a Zn0.8125Cd0.1875S0.75Se0.25/In0.9375Al0.0625As0.4375P0.5625 heterostructure grown on InP(001) was studied in ML-HSE06+SOC (remark: this method failed a lab check), where its hole barrier from Zn0.8125Cd0.1875S0.75Se0.25 into In0.9375Al0.0625As0.4375P0.5625 equals -0.74 eV.

Within ML-r2SCAN+rVV10, Ba6Te3SeS2 (C2/m) (remark: without LO-TO splitting) is found to have an ω_max(Γ) of 178 cm⁻¹.

Within ML-r²SCAN, Sc2IrGa (P4/mmm) is found to have an estimated Eg of 0.00 eV.

an Al0.5In0.5P/Al0.4375In0.5625As heterostructure grown on AlP(001) was studied in ML-HSE06+SOC (remark: this method failed a lab check), where its hole barrier from In0.5Al0.5P into In0.5625Al0.4375As equals -0.75 eV.

Ag3AuTeSe (P21) was studied in ML-r²SCAN, where its r2SCAN-calculated ε_inf equals 13.0.

The point defect V_Ta in Mn3TaS4 (P-43m) (Δμ at the growth limit of lowest defect ΔHf) was studied in ML-r2SCAN with HSE06 band edges (remark: further charges may be stable), where its defect formation energy E^f for a mid-gap Fermi level equals 1.74 eV.

Within ML-r2SCAN+rVV10, a bilayer of TeS2 (remark: this method failed a lab check) is found to have an interfacial work of separation of 0.276 J/m².

Within ML-r²SCAN, the interface between Re3Pb and Al2O3 (remark: a learned potential made the glass) is found to have an unrelaxed work of separation of 0.22 J/m².